# Neural-network predictions for materials that may not exist (not simulated directly)

compound; method; remark; rigid work of separation [J/m²]
largely disordered VZr on an Al₂O₃ substrate, with 2 O/nm² at the interface; ML-r²SCAN; a learned potential made the glass; 3.59
Bi₃Tc on a HfO₂ substrate; ML-r²SCAN; a learned potential made the glass; 0.17
Sb₃Sc on an Al₂O₃ substrate; ML-r²SCAN; a learned potential made the glass; 1.22
Hf₃Sb on a HfO₂ substrate, with 7 O/nm² at the interface; ML-r²SCAN; a learned potential made the glass; 3.45
crystalline Zr3NbC4 on amorphous Al2O3; ML-r²SCAN; a learned potential made the glass; 1.38
Sr3Hf on amorphous HfO2 with 2 O/nm² between them; ML-r²SCAN; a learned potential made the glass; 2.96
Co₃Al on a SiO₂ substrate; ML-r²SCAN; a learned potential made the glass; 0.89
crystalline TiWC₂ on a SiO₂ substrate; ML-r²SCAN; a learned potential made the glass; 0.66
crystalline NiZrN₂ on a HfO₂ substrate, with 2 O/nm² at the interface; ML-r²SCAN; a learned potential made the glass; 3.37
Ti₃Lu on a SiO₂ substrate; ML-r²SCAN; a learned potential made the glass; 3.34
BaHf on a ZrO₂ substrate, with 7 O/nm² at the interface; ML-r²SCAN; a learned potential made the glass; 3.12
PtAg on a SiO₂ substrate; ML-r²SCAN; a learned potential made the glass; 0.28
largely disordered CuSr on an Al₂O₃ substrate, with 7 O/nm² at the interface; ML-r²SCAN; a learned potential made the glass; 2.53
TaOs on a HfSiO₄ substrate; ML-r²SCAN; a learned potential made the glass; 2.18
largely disordered PbW on amorphous ZrO2; ML-r²SCAN; a learned potential made the glass; 0.67
crystalline TiHf on a ZrO₂ substrate; ML-r²SCAN; a learned potential made the glass; 4.80
largely disordered TcTi on an Al₂O₃ substrate, with 2 O/nm² at the interface; ML-r²SCAN; a learned potential made the glass; 3.30
TiTl on a ZrO₂ substrate, with 4.5 O/nm² at the interface; ML-r²SCAN; a learned potential made the glass; 3.29
La on a ZrO₂ substrate, with 7 O/nm² at the interface; ML-r²SCAN; a learned potential made the glass; 4.08
largely disordered WY on a HfO₂ substrate, with 4.5 O/nm² at the interface; ML-r²SCAN; a learned potential made the glass; 3.81
crystalline HfAlN₂ on a ZrO₂ substrate; ML-r²SCAN; a learned potential made the glass; 3.55
Cr3Cu on amorphous ZrO2; ML-r²SCAN; a learned potential made the glass; 2.30
crystalline Ti₃ZrC₄ on a HfSiO₄ substrate; ML-r²SCAN; a learned potential made the glass; 1.22
largely disordered Zr₃Pt on a SiO₂ substrate; ML-r²SCAN; a learned potential made the glass; 3.24
largely disordered PtZr on a HfO₂ substrate, with 4.5 O/nm² at the interface; ML-r²SCAN; a learned potential made the glass; 4.02
crystalline FePd on amorphous ZrO2 with 7 O/nm² between them; ML-r²SCAN; a learned potential made the glass; 2.63
Rh3Mo on amorphous Al2O3; ML-r²SCAN; a learned potential made the glass; 1.53
crystalline Ti3Ag on amorphous HfSiO4; ML-r²SCAN; a learned potential made the glass; 2.86
Co₃Ti on an Al₂O₃ substrate; ML-r²SCAN; a learned potential made the glass; 2.36
crystalline HfTaN2 on amorphous HfO2; ML-r²SCAN; a learned potential made the glass; 1.38
Tc₃Nb on a HfO₂ substrate; ML-r²SCAN; a learned potential made the glass; 2.75
Zn₃Mg on a SiO₂ substrate; ML-r²SCAN; a learned potential made the glass; 0.79